## amorphous Te75Ba25 oxide
ML-r²SCAN results
remark: a learned potential made the glass
ε(0): 17.5

## melt-quenched amorphous (Al2O3)0.242(ZrO2)0.385(GeO2)0.373
ML-r²SCAN results
remark: a learned potential made the glass
ε(0): 12.2

## melt-quenched amorphous In9Te10Se81
ML-r²SCAN results
remark: a learned potential made the glass
ε(0): 14.1

## melt-quenched amorphous H49N25B20C6 (density 1.897 g/cm³)
ML-r²SCAN results
remark: a learned potential made the glass
ε(0): 5.01